compound, space group, method, plasma frequency [eV]
Na3Sc3Zn2PdO7, P4/nmm, ML-r²SCAN, 2.3